{"compound": "Ta5Ti3Pd2N6(21-30)", "space_group": "P-6m2", "method": "ML-RPBE", "ΔE_CO* (RPBE) [eV]": -2.1}
{"compound": "CuAg5(0001)", "space_group": "P-62m", "method": "ML-RPBE", "ΔE_HCOO* (RPBE) [eV]": -0.5}